Throughout this document, values are a machine-learned model's estimates of what the named functional would produce, not calculations or measurements. Some random noise has been added.

For one W atom in an interstitial position at the boundary between Si(111) and a film of MoNi4 (remark: an idealized interface), we find the estimated r2SCAN segregation energy (best interface site versus semiconductor bulk, negative values favour pile-up) to be -3.4 eV.
According to estimated r2SCAN, the solute segregation energy (energy with the dopant at its preferred interface site less that with it in the semiconductor) for the Zn interstitial at the Si(001) face beneath a layer of amorphous HfTiO4 (remark: an idealized interface; a learned potential made the glass) equals -1.39 eV.
Estimated r2SCAN puts the dopant segregation energy for an interstitial Cl atom at the junction of Zn and Si(111) (remark: an idealized interface) at about -3.07 eV.
Estimated r2SCAN | an interstitial Ni atom in the interfacial region of amorphous La0.6Al0.4O1.5/Ge(001) (remark: an idealized interface; a learned potential made the glass) | interfacial dopant segregation energy | about -1.5 eV
The segregation energy (best interface site versus semiconductor bulk, negative values favour pile-up) that estimated r2SCAN assigns to a substitutional Bi atom at the junction of amorphous Ga2O3 and Si3Ge(001) (remark: an idealized interface; a learned potential made the glass) is -0.9 eV.
When a single Ta interstitial at the SiGe(001) face beneath a layer of Er5Si3 (remark: an idealized interface) is treated with estimated r2SCAN, the energy of segregation (dopant at the optimal interface site minus dopant in the semiconductor) is about -2.7 eV.
